Estimates, from a fitted model

Columns: ML-estimated band gap [electron-volts]; ML-estimated shear modulus [GPa]; ML-estimated Debye temperature θ_D [kelvins]; ML-estimated volume per atom [Å³ per atom]
Cd5Te4Cl2O12 is 3.8, 20.0, 230, 16.54
InGaTe2Se is 1.3, 15.6, 180, 30.9
La1.95Ti0.05Se3 is 1.7, 30.1, 240, 27.4
rhombohedral LiSb0.3As0.7F6 [R-3, No. 148] is 7.0, 16.0, 290, 12.19
Ba3V0.25P2.75ClO10 is 3.2, 28.7, 340, 16.36
Ag0.94Cu0.06Br is 2.5, 8.7, 150, 24.5
EuTePO6 is 2.9, 38.9, 350, 13.41
Al2ZnTe2.4S1.6 is 2.8, 24.2, 250, 26.3